Machine-learning estimates, not calculations

Q: What does ML-DFT-HSE06 give for an interstitial vanadium atom paired with a substitutional tin impurity in diamond cubic Si (remark: shallow levels aren't counted)?
A: The (2+/1+) charge transition level above the VBM is 0.4 eV.